Machine-learning estimates, not calculations

* wurtzite GaN [P63mc], single Cr interstitial in the first coordination shell of Ta occupying one Ga site: surrogate HSE06 binding energy (positive if they attract) (Ta_Ga(0) + Cr_i(0) → Ta_Ga–Cr_i(0)) 1.12 eV
* polar orthorhombic HfO2, Lu on Hf's site next to P on Hf's site: ML-estimated HSE06 complex binding energy, Lu_Hf(-1) + P_Hf(+1) → Lu_Hf–P_Hf(0) 0.43 eV
* beta-Ga2O3 [C2/m], nearest-neighbour pair of Se at a site normally held by O and substitutional Zn on the Ga site: surrogate HSE06 complex binding energy with E_F at the conduction band's bottom 0.23 eV
* 4H-SiC, V_C defect immediately neighbouring Sb occupying one Si site: estimated HSE06 E_B (neutral) 2.97 eV
* Hf0.5Zr0.5O2 in hafnia's polar orthorhombic form, with Hf and Zr in alternate (001) planes, complex of a Re atom occupying a Zr site and substitutional Sr on the Hf sublattice: estimated HSE06 binding energy (positive if they attract) (Fermi level at the host's own trapped hole's level) -0.83 eV
* Si-I, nearest-neighbour configuration of the S-on-Si substitution and the Li-on-Si substitution: surrogate HSE06 equilibrium binding energy at mid-gap 2.22 eV
* hexagonal La2O3 [P-3m1], nearest-neighbour configuration of substitutional Mg on the La site and one B atom in place of a host La atom: ML-predicted HSE06 energy released by the reaction B_La(-2) + Mg_La(-1) → B_La–Mg_La(-3) 0.13 eV
* α-quartz SiO2, H_i defect and P substituting for Si on neighbouring sites: surrogate HSE06 binding energy associated with P_Si(+1) + H_i(-1) → P_Si–H_i(0) 2.45 eV